Estimates, from a fitted model

# ML-estimated band gap energy [electronvolts]; ML-estimated bulk modulus [GPa]
RbInI3 = 2.09 13.4
TlLaSe0.15S2.85 = 1.94 44.1
Na0.94Tm0.06YbB2S6 = 1.90 40.9
Li2Hf2.85Zr0.15Sb4O12 = 3.60 62
CdBrCl = 5.03 21.9
Sn0.95Ge0.05S2 = 2.23 28.8
Cs2SnI5Cl = 1.48 10.3
CrBr0.4I1.6 = 2.34 18.0